Calculated results with some random noise added

compound; system; functional; E(0/-1) − E_VBM [eV]
monoclinic HfO2; Ta_Hf substitution beside Si at a Hf site; approximate HSE06; 4.29